Neural-network predictions for known or invented materials

[ML-r2SCAN meta-GGA] BaLa2GeN4 (Cmcm): effective mass of holes = 1.72 m_0
[ML-r2SCAN+rVV10] TiBi₇Sb₂₄S₄₈ (Cm): effective mass of holes = 10.8 m_0
[ML-r2SCAN+rVV10] Mn₁₀H₁₄Se₂O₄S (P2₁): effective mass of holes = 8.4 m_0
[ML-r2SCAN+U] RbFeC₂O₆ (R3̄): effective mass of holes = 4.7 m_0
[ML-HSE06 with spin-orbit coupling where it matters, averaged at 300 K] Ca₂CdAgP₄ (calcium cadmium silver phosphide) (Pna2₁): avg. mh* at the HSE06 level = 0.73 m_0
[ML-r2SCAN+rVV10] CsRbGe₂Bi₂ (P3m1): effective mass of holes = 0.306 m_0
[ML-r2SCAN+rVV10] C₁₁H₁₄N₂O₃ (P1): effective mass of holes = 8.3 m_0
[ML-r2SCAN+rVV10] Pd₃As₂S₈ (P3̄m1): effective mass of holes = 1.89 m_0
[ML-r2SCAN+rVV10] Si₃Pu₂S₇ (C2/m): effective mass of holes = 8.7 m_0
[ML-r2SCAN+U] CsBe2MoF8 (R-3): effective mass of holes = 30.1 m_0
[ML-r2SCAN+rVV10] C₁₁H₁₇NSe₉Cu (P1): effective mass of holes = 4.8 m_0
[ML-HSE06 with spin-orbit coupling where it matters, averaged at 300 K, over all directions] Tl₅ICl₄ (C2/m): avg. mh* at the HSE06 level = 0.45 m_0
[ML-r2SCAN meta-GGA] SrCuScSeS2 (Cmcm): effective mass of holes = 0.75 m_0
[ML-r2SCAN+rVV10] HfS₂O₈ (Pnma): effective mass of holes = 6.6 m_0
[ML-r2SCAN meta-GGA] Li2BaNiH8 (P-3m1): effective mass of holes = 0.61 m_0
[ML-r2SCAN meta-GGA] RuMo₃Ag₃Na₃O₁₇ (P1̄): effective mass of holes = 7.1 m_0